Estimates for ideal, clean interfaces

At the ML-estimated r²SCAN+rVV10 level, the fcc Au(111)/β-BaO₂H₂(001) interface (remark: this method failed a lab check: work of separation) shows an ideal work of separation (W_sep) of 0.57 J m-2.
At the ML-estimated r²SCAN+rVV10 level, Nb(110) on WO3(−101) (monoclinic tungsten trioxide structure) (remark: this method failed a lab check: a work of adhesion's change between two substrates) shows a separation work of 1.88 J m-2.
According to ML-estimated r²SCAN+rVV10, Co(0001) deposited on VN(001) (remark: this method has passed no lab check, and failed one on pairs that react) has a separation work of 2.88 J m-2.
According to ML-estimated r²SCAN+rVV10, Pm-3m CoAl(110) on P63/mmc CuScO2(10-10) (remark: this method failed a lab check: work of separation) has an ideal work of separation (W_sep) of 1.22 J m-2.
At the ML-estimated r²SCAN+rVV10 level, Pm-3m CsBr(110) on I4/mmm Sr4P2O(101) shows an ideal work of separation (W_sep) of 0.4 J m-2.
At the ML-estimated r²SCAN+rVV10 level, Fm-3m CaF2(110) on I4/mmm Rb2HgO2(110) shows an ideal work of separation (W_sep) of 0.66 J m-2.
According to ML-estimated r²SCAN+rVV10, the antiperovskite Ti₃InN(100)/hexagonal InN(101̄0) interface (remark: this method failed a lab check: work of separation) has an ideal work of separation (W_sep) of 2.75 J m-2.
At the ML-estimated r²SCAN+rVV10 level, the cubic TiRu(110)/rutile RuO₂(110) interface shows an ideal work of separation (W_sep) of 4.71 J m-2.
At the ML-estimated r²SCAN+rVV10 level, the bcc Mo(110)/C15 HfMo₂(100) interface shows an ideal work of separation (W_sep) of 5.17 J m-2.
At the ML-estimated r²SCAN+rVV10 level, the tetragonal MoSi₂(001)/orthorhombic ZnSiN₂(010) interface (remark: this method failed a lab check: work of separation) shows an ideal work of separation (W_sep) of 2.29 J m-2.
According to ML-estimated r²SCAN+rVV10, the hexagonal NbSe₂(0001)/bcc W(110) interface has an ideal work of separation (W_sep) of 2.05 J m-2.
According to ML-estimated r²SCAN+rVV10, the monoclinic Nb₂Se(001)/cubic CoAl(111) interface has an ideal work of separation (W_sep) of 2.51 J m-2.
At the ML-estimated r²SCAN+rVV10 level, the fcc Al(100)/rhombohedral Bi₄Se₃(0001) interface shows an ideal work of separation (W_sep) of 0.62 J m-2.
According to ML-estimated r²SCAN+rVV10, P4/mbm Hf3Si2(110) on P21/m HfS3(001) (remark: this method failed a lab check: work of separation) has an ideal work of separation (W_sep) of 4.18 J m-2.
At the ML-estimated r²SCAN+rVV10 level, the orthorhombic LaRh(010)/orthorhombic LaScO₃(100) interface (remark: this method failed a lab check: work of separation) shows an ideal work of separation (W_sep) of 1.06 J m-2.
According to ML-estimated r²SCAN+rVV10, the rhombohedral Bi(0001)/B2 YAg(111) interface has an ideal work of separation (W_sep) of 1.8 J m-2.
According to ML-estimated r²SCAN+rVV10, P-31m Ta2N(10-10) on Ima2 Ca2Al2O5(010) (remark: this method failed a lab check: work of separation) has an ideal work of separation (W_sep) of 2.28 J m-2.
At the ML-estimated r²SCAN+rVV10 level, the tetragonal LaCuOSe(100)/cubic MgRh₂O₄(110) interface shows an ideal work of separation (W_sep) of 2.27 J m-2.
At the ML-estimated r²SCAN+rVV10 level, the oP₁₀-CrB₄(101)/cubic SrHg(100) interface shows an ideal work of separation (W_sep) of 2.49 J m-2.
At the ML-estimated r²SCAN+rVV10 level, the orthorhombic RbO(013)/cubic RbF(100) interface shows an ideal work of separation (W_sep) of 0.16 J m-2.
According to ML-estimated r²SCAN+rVV10, the tetragonal Ta₄N₅(001)/hexagonal Be(101̄0) interface has an ideal work of separation (W_sep) of 3.14 J m-2.
According to ML-estimated r²SCAN+rVV10, the cubic ScSb(100)/cubic BaSnO₃(100) interface (remark: this method failed a lab check: work of separation) has an ideal work of separation (W_sep) of 1.61 J m-2.
At the ML-estimated r²SCAN+rVV10 level, the pyrochlore Bi₂Ir₂O₇(110)/rhombohedral SrZrN₂(101̄4) interface (remark: this method failed a lab check: work of separation) shows an ideal work of separation (W_sep) of 2.56 J m-2.
At the ML-estimated r²SCAN+rVV10 level, Pmmn CrSBr(001) on F-43m BAs(110) shows an ideal work of separation (W_sep) of 0.31 J m-2.